A fitted model's guesses for possibly hypothetical materials

According to ML-HSE06+SOC, ZnS0.875Se0.125/ZnS on ZnS0.9375Te0.0625(001) (remark: this method failed a lab check) has a VBO (ZnS0.875Se0.125 relative to ZnS) of 0.1 eV.
At the ML-HSE06+SOC level, GaAs/Al0.3125Ga0.6875P on Al0.5625Ga0.4375P(001) (remark: this method failed a lab check) shows a VBO (GaAs relative to Al0.3125Ga0.6875P) of 0.9 eV.
At the ML-HSE06+SOC level, the In0.75Al0.1875Ga0.0625As0.75Sb0.25/Al0.5625Ga0.4375Sb heterojunction, (001) orientation, at the in-plane lattice constant of AlAs0.375Sb0.625 (remark: this method failed a lab check) shows a VBO (In0.75Al0.1875Ga0.0625As0.75Sb0.25 relative to Al0.5625Ga0.4375Sb) of -0.3 eV.
At the ML-HSE06+SOC level, the Zn0.375Cd0.625Se/Zn0.5Cd0.5Se heterojunction, (001) orientation, at the in-plane lattice constant of InP (remark: this method failed a lab check) shows a VBO (Zn0.375Cd0.625Se relative to Zn0.5Cd0.5Se) of 0.0 eV.
According to ML-HSE06+SOC, In0.375Ga0.625As0.8125Sb0.1875/AlAs0.4375Sb0.5625 on Al0.5Ga0.5Sb(001) (remark: this method failed a lab check) has a VBO (In0.375Ga0.625As0.8125Sb0.1875 relative to AlAs0.4375Sb0.5625) of 0.3 eV.
At the ML-HSE06+SOC level, In0.1875Al0.3125Ga0.5As/ZnSe on Si0.5Ge0.5(001) (remark: this method failed a lab check) shows a VBO (In0.1875Al0.3125Ga0.5As relative to ZnSe) of 0.9 eV.
According to ML-HSE06+SOC, the Zn0.375Cd0.625Se/Al0.6875Ga0.3125As0.875P0.125 heterojunction, (110) orientation, at the in-plane lattice constant of InP (remark: this method failed a lab check) has a VBO (Zn0.375Cd0.625Se relative to Al0.6875Ga0.3125As0.875P0.125) of -0.7 eV.
At the ML-HSE06+SOC level, Al0.125Ga0.875As/Cd0.625Mg0.375Se on GaAs(110) (remark: this method failed a lab check) shows a VBO (Al0.125Ga0.875As relative to Cd0.625Mg0.375Se) of 0.9 eV.
At the ML-HSE06+SOC level, In0.1875Al0.125Ga0.6875N/Al0.6875Ga0.3125N on GaN(0001) (remark: this method failed a lab check) shows a VBO (In0.1875Al0.125Ga0.6875N relative to Al0.6875Ga0.3125N) of 0.5 eV.
According to ML-HSE06+SOC, the In0.625Ga0.375As/InAs0.9375Sb0.0625 heterojunction, (001) orientation, at the in-plane lattice constant of In0.75Al0.25As (remark: this method failed a lab check) has a VBO (In0.625Ga0.375As relative to InAs0.9375Sb0.0625) of -0.1 eV.
At the ML-HSE06+SOC level, the In0.4375Ga0.5625P/In0.3125Ga0.6875As0.5625P0.4375 heterojunction, (001) orientation, at the in-plane lattice constant of In0.625Al0.375As (remark: this method failed a lab check) shows a VBO (In0.4375Ga0.5625P relative to In0.3125Ga0.6875As0.5625P0.4375) of -0.2 eV.
According to ML-HSE06+SOC, the In0.25Al0.75As0.3125P0.6875/In0.5Al0.5As heterojunction, (001) orientation, at the in-plane lattice constant of In0.875Al0.125As (remark: this method failed a lab check) has a VBO (In0.25Al0.75As0.3125P0.6875 relative to In0.5Al0.5As) of -0.1 eV.
At the ML-HSE06+SOC level, the Al0.75Ga0.25P/Al0.0625Ga0.9375As heterojunction, (001) orientation, at the in-plane lattice constant of GaP (remark: this method failed a lab check) shows a VBO (Al0.75Ga0.25P relative to Al0.0625Ga0.9375As) of -1.1 eV.
At the ML-HSE06+SOC level, the In0.25Ga0.75As0.3125Sb0.6875/In0.25Al0.75As0.5Sb0.5 heterojunction, (110) orientation, at the in-plane lattice constant of InAs0.8125P0.1875 (remark: this method failed a lab check) shows a VBO (In0.25Ga0.75As0.3125Sb0.6875 relative to In0.25Al0.75As0.5Sb0.5) of 0.5 eV.
According to ML-HSE06+SOC, the Zn0.375Cd0.625Se/In0.6875Al0.3125As0.0625P0.9375 heterojunction, (110) orientation, at the in-plane lattice constant of In0.9375Ga0.0625As (remark: this method failed a lab check) has a VBO (Zn0.375Cd0.625Se relative to In0.6875Al0.3125As0.0625P0.9375) of -0.5 eV.
At the ML-HSE06+SOC level, the GaAs/In0.5625Al0.4375As heterojunction, (001) orientation, at the in-plane lattice constant of ZnS0.3125Te0.6875 (remark: this method failed a lab check) shows a VBO (GaAs relative to In0.5625Al0.4375As) of 0.3 eV.
According to ML-HSE06+SOC, the Hg0.5625Zn0.4375S/In0.0625Al0.25Ga0.6875P heterojunction, (001) orientation, at the in-plane lattice constant of GaP0.5625Sb0.4375 (remark: this method failed a lab check) has a VBO (Hg0.5625Zn0.4375S relative to In0.0625Al0.25Ga0.6875P) of -0.5 eV.
According to ML-HSE06+SOC, Zn0.625Cd0.375Se0.875Te0.125/MgSe0.9375Te0.0625 on ZnSe0.25Te0.75(001) (remark: this method failed a lab check) has a VBO (Zn0.625Cd0.375Se0.875Te0.125 relative to MgSe0.9375Te0.0625) of 0.8 eV.
At the ML-HSE06+SOC level, the In0.875Ga0.125As/Al0.5625Ga0.4375As0.5Sb0.5 heterojunction, (001) orientation, at the in-plane lattice constant of InP (remark: this method failed a lab check) shows a VBO (In0.875Ga0.125As relative to Al0.5625Ga0.4375As0.5Sb0.5) of 0.0 eV.
According to ML-HSE06+SOC, Al0.5Ga0.5As/In0.0625Ga0.9375As0.875P0.125 on GaAs(001) (remark: this method failed a lab check) has a VBO (Al0.5Ga0.5As relative to In0.0625Ga0.9375As0.875P0.125) of -0.3 eV.
According to ML-HSE06+SOC, the Al0.625Ga0.375As0.875P0.125/AlP heterojunction, (001) orientation, at the in-plane lattice constant of Al0.25Ga0.75P (remark: this method failed a lab check) has a VBO (Al0.625Ga0.375As0.875P0.125 relative to AlP) of 0.9 eV.
At the ML-HSE06+SOC level, the Si0.65625Ge0.34375/Si0.09375Ge0.90625 heterojunction, (001) orientation, at the in-plane lattice constant of Si0.5Ge0.5 (remark: this method failed a lab check) shows a VBO (Si0.65625Ge0.34375 relative to Si0.09375Ge0.90625) of -0.5 eV.
At the ML-HSE06+SOC level, the In0.25Al0.75As0.4375Sb0.5625/AlAs0.25Sb0.75 heterojunction, (001) orientation, at the in-plane lattice constant of Si0.75Ge0.25 (remark: this method failed a lab check) shows a VBO (In0.25Al0.75As0.4375Sb0.5625 relative to AlAs0.25Sb0.75) of 0.0 eV.
According to ML-HSE06+SOC, the ZnSe/Zn0.8125Cd0.1875S0.0625Se0.9375 heterojunction, (110) orientation, at the in-plane lattice constant of ZnSe0.75Te0.25 (remark: this method failed a lab check) has a VBO (ZnSe relative to Zn0.8125Cd0.1875S0.0625Se0.9375) of 0.0 eV.
According to ML-HSE06+SOC, the InAs/In0.625Ga0.375As0.75Sb0.25 heterojunction, (001) orientation, at the in-plane lattice constant of GaAs (remark: this method failed a lab check) has a VBO (InAs relative to In0.625Ga0.375As0.75Sb0.25) of -0.3 eV.
At the ML-HSE06+SOC level, the InAs/In0.125Al0.875P heterojunction, (001) orientation, at the in-plane lattice constant of GaAs (remark: this method failed a lab check) shows a VBO (InAs relative to In0.125Al0.875P) of 1.2 eV.
According to ML-HSE06+SOC, the In0.375Ga0.625As0.9375Sb0.0625/InAs heterojunction, (001) orientation, at the in-plane lattice constant of GaAs0.5Sb0.5 (remark: this method failed a lab check) has a VBO (In0.375Ga0.625As0.9375Sb0.0625 relative to InAs) of 0.0 eV.
According to ML-HSE06+SOC, the In0.25Ga0.75As0.1875Sb0.8125/CdSe heterojunction, (001) orientation, at the in-plane lattice constant of GaSb (remark: this method failed a lab check) has a VBO (In0.25Ga0.75As0.1875Sb0.8125 relative to CdSe) of 1.4 eV.
At the ML-HSE06+SOC level, the MgS0.375Te0.625/In0.625Ga0.375As0.8125Sb0.1875 heterojunction, (110) orientation, at the in-plane lattice constant of InP (remark: this method failed a lab check) shows a VBO (MgS0.375Te0.625 relative to In0.625Ga0.375As0.8125Sb0.1875) of -1.1 eV.
At the ML-HSE06+SOC level, the AlSb/In0.125Al0.875As0.5Sb0.5 heterojunction, (001) orientation, at the in-plane lattice constant of GaSb (remark: this method failed a lab check) shows a VBO (AlSb relative to In0.125Al0.875As0.5Sb0.5) of 0.2 eV.
At the ML-HSE06+SOC level, the In0.25Al0.75As/Si0.34375Ge0.65625 heterojunction, (001) orientation, at the in-plane lattice constant of Si0.5Ge0.5 (remark: this method failed a lab check) shows a VBO (In0.25Al0.75As relative to Si0.34375Ge0.65625) of -0.5 eV.
According to ML-HSE06+SOC, the Al0.4375Ga0.5625Sb/In0.25Al0.75As heterojunction, (001) orientation, at the in-plane lattice constant of AlSb (remark: this method failed a lab check) has a VBO (Al0.4375Ga0.5625Sb relative to In0.25Al0.75As) of 0.5 eV.